| crystal | symmetry | system | functional | remark | result |
|---|---|---|---|---|---|
| Ag6 Au1 Ge2 | P-1 | - | ML-r²SCAN | - | E<sub>f</sub> 0.1 eV atom⁻¹ |
| Al8 Gd1 Lu3 | R3m | - | ML-r²SCAN | - | intrinsic resistivity at 300 K 29 μΩ-cm |
| V3 Zn1 | Pnma | - | ML-r²SCAN | - | estimated VBM–CBM gap 0.0 eV |
| Br1 F1 Lu1 | P2/c | - | ML-r²SCAN+U | - | E<sub>f</sub> -2.9 eV atom⁻¹ |
| non-crystalline Nb<sub>18</sub>Al<sub>14.8</sub>O<sub>67.2</sub> | - | - | ML-r²SCAN+rVV10 | a learned potential made the glass | mass per unit volume 4.0 g cm⁻³ |
| Ge2 Mn5 | Ibam | (021) surface | ML-r²SCAN | - | workfunction 4.2 eV |
| S1 Se1 Sn1 Sr1 | Pmm2 | - | ML-r²SCAN+rVV10 | - | estimated VBM–CBM gap 0.3 eV |
| indium(001)/1L-ZrNCl contact | - | - | ML-r²SCAN+rVV10 | - | unrelaxed work of adhesion 0.3 J m-2 |
| Be1 La2 O4 | Pnma | - | ML-HSE | - | estimated VBM–CBM gap 5.2 eV |
| AlAs0.75Sb0.25/In0.6875Ga0.3125As0.3125P0.6875 on AlP0.3125Sb0.6875(001) | - | - | ML-HSE06 + SOC | this method failed a lab check | CBM of In<sub>0.6875</sub>Ga<sub>0.3125</sub>As<sub>0.3125</sub>P<sub>0.6875</sub> relative to AlAs<sub>0.75</sub>Sb<sub>0.25</sub> -0.5 eV |
| La1 Mg10 Sr1 | Pmmm | - | ML-HSE | - | estimated VBM–CBM gap 0.0 eV |
| P-3m1 tantalum hemicarbide (0001)/F-43m boron phosphide (110) | - | - | ML-r²SCAN+rVV10 with HSE06 band edges | this method failed a lab check | n-type Schottky barrier 1.1 eV |
| Ga17Si7IO15 | R-3m | - | ML-r²SCAN | - | hole eff. mass 1.1 m_0 |
| nickel monoaluminide (110)/tungsten trioxide (001) (monoclinic tungsten trioxide type) | - | - | ML-r²SCAN+rVV10 with HSE06 band edges | - | n-type Schottky barrier 0.1 eV |
| SrLi2V3Ag2BiO13 | P-1 | - | ML-r²SCAN | without LO-TO splitting | highest Γ-point phonon frequency 886 cm⁻¹ |
| Ti2WSi | F-43m | - | ML-r²SCAN | - | estimated VBM–CBM gap 0.0 eV |
| Ge1 Mg3 N4 Sr1 | Cm | - | ML-r²SCAN | - | E<sub>f</sub> -0.8 eV atom⁻¹ |
| Al1 Na1 O4 Si1 | P6<sub>3</sub> | (0001) surface | an ML model of the study of adsorption in HSE06 (starting from r²SCAN's structures) | - | HSE06 adsorption energy of F 0.3 eV |
| Be1 N4 Si2 Zn1 | Pc | - | ML-G0W0 with spin-orbit coupling | - | estimated VBM–CBM gap 6.6 eV |
| interface between Nb<sub>3</sub>Rh and gallium antimonide (001) | - | - | ML-r²SCAN with HSE06 band edges | this method failed a lab check | n-type Schottky barrier 0.4 eV |
| As1 Ba2 In1 Pt6 | R-3m | (01-12) surface | ML-r²SCAN | - | workfunction 3.6 eV |
| Al5 La2 Si3 | Ibam | - | ML-r²SCAN | - | shear modulus G 33 GPa |
| CsSc5Hf2S12 | C2/m | - | ML-HSE | - | estimated VBM–CBM gap 2.5 eV |
| CsKSiSe2S | C2/m | - | ML-DD-RSH-CAM with spin-orbit coupling | - | estimated VBM–CBM gap 4.8 eV |
| B1 Br1 H4 Na2 O4 | P4/nmm | - | ML-r²SCAN | without LO-TO splitting | highest Γ-point phonon frequency 3751 cm⁻¹ |
| Ag1 Cl6 Li1 Sr2 | P1 | - | ML-HSE | - | estimated VBM–CBM gap 5.1 eV |
| amorphous As36Ge31P33 | - | - | ML-r²SCAN | a learned potential made the glass | static relative permittivity ε<sub>r</sub> 18 |
| interface between LaNi<sub>3</sub> and F-terminated diamond(110) | - | - | ML-r²SCAN | - | interface energy E<sub>int</sub> -4.7 J m-2 |
| Ga2 Mo1 | P6<sub>2</sub>22 | (10-11) surface | ML-r²SCAN | - | workfunction 4.5 eV |
| Co1 Cu1 O5 V1 | C2/m | (110) surface, from the bulk band edges | ML-r²SCAN+U | - | E<sub>vac</sub> − E<sub>VBM</sub> 7.1 eV |
| Cu host with Hg solute at T = 500 K | - | - | ML-r²SCAN | - | grain boundary segregation free energy -0.5 eV |
| R-3m RbNdSe2(10-14) on Fm-3m KI(100) | - | - | ML-r²SCAN+rVV10 | this method failed a lab check | work per unit area to separate the interface into two free surfaces 0.4 J m-2 |